Machine-learning estimates, not calculations

4H-carborundum, Na at an interstitial site complexed with a vanadium-for-Si substitution
functional: ML-predicted hybrid DFT (HSE06)
binding energy Eb (energy released on pairing) for vanadium_Si^- + Na_i^+ ⇌ (vanadium_Si-Na_i)^0: 0.92 eV

monoclinic HfO2 (P21/c), 1NN complex of a single Be atom replacing Hf with the Li-on-Hf substitution
functional: ML-estimated HSE06
remark: shallow levels aren't counted
thermodynamic -2/-3 level above the valence band: 1.88 eV

monoclinic ZrO2 (P21/c), K on Zr's site next to P on Zr's site
functional: surrogate HSE06
remark: shallow levels aren't counted
0/-2 charge-state transition energy above the VBM: 1.81 eV

wurtzite GaN, Pd interstitial in the +1 charge state
functional: ML-estimated r2SCAN
migration barrier: 0.66 eV

SnO2, diffusing Re interstitials [+2], rutile
functional: ML-HSE06
migration barrier: 1.42 eV

wurtzite AlN, first-neighbour pair formed by the Ga-on-Al substitution and an interstitial O atom
functional: ML-predicted HSE06
remark: shallow levels aren't counted
transition level above valence band (0/-2): 3.08 eV

diamond cubic Si, Te_Si-Mn_i pair
functional: ML-estimated HSE06
remark: shallow levels aren't counted
transition level above valence band (+2/+1): 0.3 eV

HfZrO4 (Pc), complex of N on the O site and Y on the Hf site, an ordered alloy
functional: estimated HSE06
binding energy, neutral complex from neutral partners: 1.51 eV

zircon, ZrSiO4, Ge on Zr's site next to a vacancy of O
functional: estimated HSE06
remark: shallow levels aren't counted
(0/-2) level measured from the valence band maximum: 4.76 eV

diamond (C), extra O atom between lattice sites with a single Mn interstitial as its nearest neighbour
functional: ML-estimated HSE06
fixed-charge binding energy for Mn_i(+2) + O_i(0) → Mn_i–O_i(+2): 1.87 eV

bixbyite In2O3, 1NN complex of Li on the In sublattice with an interstitial Na atom
functional: ML-predicted HSE06
Fermi-level-dependent binding energy at mid-gap: 1.49 eV

alpha-quartz SiO2 (P3221), complex of F at an O site and a Be interstitial
functional: estimated HSE06
binding energy (positive if they attract) (Fermi level at mid-gap): 1.4 eV

MgO (Fm-3m), Ga_Mg-N_i complex
functional: ML-HSE06
remark: shallow levels aren't counted
transition level for -1/-2 relative to the VBM: 6.08 eV

α-Al2O3, F occupying one O site as a nearest neighbour of a single Ba atom replacing Al
functional: ML-HSE06
remark: shallow levels aren't counted
location of ε(+2/+1) above the valence band edge: 0.82 eV

SiGe, ordered as zinc blende (the real alloy is random), 1NN complex of O at an interstitial site with interstitial Cu
functional: ML-estimated HSE06
binding energy (positive if they attract) (Cu_i(-1) + O_i(0) → Cu_i–O_i(-1)): 0.34 eV